Predictions of a model fitted to DFT for known or invented materials.

compound; symmetry; case; theory; remark; result
NaSi; C2/c; point defect Al_Si, Δμ at the growth limit of lowest defect ΔH_f; ML-r²SCAN with HSE06 band edges; further charges may be stable; defect formation energy with E_F halfway between the VBM and CBM 1.0 eV
ErPS; Pnma; -; ML-DFT (r2SCAN); -; effective mass of electrons 0.3 m0